Values estimated by a neural network for possibly hypothetical materials (not first-principles results):

ML-DFT-HSE06 predicts that Ti2V2O7 [Fd-3m] has an electronic contribution to the dielectric constant of 6.15.